Machine-learning estimates, not calculations

formula & method & remark & result \\
\hline
Pmmn Cu3Al(021) on P63/mmc Be(10-11) & estimated r2SCAN+rVV10 & - & separation work 3.1 J/m² \\
hexagonal Tm(10-11) deposited on hexagonal SrPd$_{5}$(10-10) & estimated r2SCAN+rVV10 & - & separation work 4.39 J/m² \\
Pm-3m TbHg(100) on P213 PtAl(100) & estimated r2SCAN+rVV10 & - & separation work 3.04 J/m² \\
cubic TiIr$_{3}$(110) deposited on rhombohedral Bi$_{2}$Te$_{2}$Se(0001) & estimated r2SCAN+rVV10 & this method failed a lab check: work of separation & separation work 2.07 J/m² \\
ζ-Fe2N-type V$_{2}$C(111) deposited on rhombohedral PdCoO$_{2}$(0001) & estimated r2SCAN+rVV10 & - & separation work 5.11 J/m² \\
Cu3Au-type NbIr$_{3}$(100) deposited on tetragonal Y$_{2}$BiO$_{2}$(101) & estimated r2SCAN+rVV10 & - & separation work 2.25 J/m² \\
cubic Ge(111) deposited on NaCl-type TbN(100) & estimated r2SCAN+rVV10 & - & separation work 1.33 J/m² \\
P63/mmc Tl(10-10) on P-31m Ta2N(10-10) & estimated r2SCAN+rVV10 & - & separation work 1.89 J/m² \\
tetragonal Nb$_{5}$Se$_{4}$(110) deposited on hexagonal MnAs(10-10) & estimated r2SCAN+rVV10 & - & separation work 0.81 J/m² \\
I4/mmm NbGa3(001) on I-42m Cu2CdSiTe4(103) & estimated r2SCAN+rVV10 & this method failed a lab check: work of separation & separation work 1.58 J/m² \\
rhombohedral Ni$_{3}$C(10-14) deposited on hexagonal TaSi$_{2}$(10-10) & estimated r2SCAN+rVV10 & - & separation work 5.13 J/m² \\
CrSi2-type NbGe$_{2}$(10-11) deposited on hexagonal LaCu$_{2}$(0001) & estimated r2SCAN+rVV10 & - & separation work 2.77 J/m² \\
hexagonal Ru(0001) deposited on hexagonal LiO(10-10) & estimated r2SCAN+rVV10 & this method failed a lab check: work of separation & separation work 0.67 J/m² \\
C2/m CuAl(001) on I4/mmm Gd2BiO2(001) & estimated r2SCAN+rVV10 & - & separation work 2.29 J/m² \\
cubic HfRu(110) deposited on hexagonal Nb$_{2}$AlC(0001) & estimated r2SCAN+rVV10 & - & separation work 4.71 J/m² \\
cubic LaRu$_{2}$(111) deposited on cubic LaSb(100) & estimated r2SCAN+rVV10 & - & separation work 1.5 J/m² \\
rhombohedral RbPrSe$_{2}$(0001) deposited on rhombohedral CdCl$_{2}$(0001) & estimated r2SCAN+rVV10 & - & separation work 0.18 J/m² \\
cubic VN(100) deposited on hexagonal TiB$_{2}$(10-11) & estimated r2SCAN+rVV10 & - & separation work 2.41 J/m² \\
K(110) on LiGaO$_{2}$(010) (β-NaFeO2 structure) & estimated r2SCAN+rVV10 & this method failed a lab check: a work of adhesion's change between two substrates & ideal work of separation (W$_{sep}$) 0.72 J/m² \\
trigonal Tm$_{2}$O$_{2}$S(0001) deposited on rhombohedral Al$_{2}$O$_{3}$(0001) & estimated r2SCAN+rVV10 & - & separation work 1.33 J/m² \\
rhombohedral Bi(0001) deposited on tetragonal WB(001) & estimated r2SCAN+rVV10 & - & separation work 1.01 J/m² \\
Co(0001) on Ga$_{2}$O$_{3}$(11−20) (corundum structure) & estimated r2SCAN+rVV10 & this method failed a lab check: a work of adhesion's change between two substrates & ideal work of separation (W$_{sep}$) 1.63 J/m² \\
cubic InSb(100) deposited on tetragonal Ba$_{2}$ZrO$_{4}$(001) & estimated r2SCAN+rVV10 & - & separation work 0.59 J/m² \\
monoclinic Nb$_{6}$C$_{5}$(11-1) deposited on orthorhombic CaSO$_{4}$(001) & estimated r2SCAN+rVV10 & this method failed a lab check: work of separation & separation work 0.82 J/m² \\